Learned estimates of DFT results for materials that may not exist

6H-Ba3GdRu2O9, (11-22) slab, from the bulk band edges by ML-r²SCAN => valence band maximum below the vacuum level 3.94 eV
CdBeTe2 [Pmn2_1], (0 2 1) slab, from the bulk band edges by ML-HSE06 => valence band maximum below the vacuum level 5.45 eV
AgFe2F7 [P-1], (1 1 1) slab, from the bulk band edges by ML-r²SCAN+rVV10 => valence band maximum below the vacuum level 7.50 eV
Cs2TlRhF6 [Fm-3m], (3 1 1) slab, from the bulk band edges by ML-r²SCAN => valence band maximum below the vacuum level 4.94 eV